Estimates, from a fitted model

# ML-estimated band gap [eV]; ML-estimated average atomic volume [Å³/atom]
ErP0.85Sb0.15S4 | 2.8 23.0
InSn3SbO9 | 3.5 12.46
Rb3Ca4LuNb6O22 | 3.6 14.21
Ga0.72Fe0.28N | 1.8 11.41
BaPr2Ti3O10 | 3.3 12.88
Te2In2Se | 1.1 33.5
BaYGe4N7 | 3.5 13.55
AgSmGeSe4 | 1.7 25.1